Estimated by a model fitted to DFT

[ML-predicted HSE06] polar orthorhombic HfO2, S occupying one O site adjacent to Y substituting for Hf: complex binding energy, S_O(+4) + Y_Hf(-1) → S_O–Y_Hf(+3) = 0.91 eV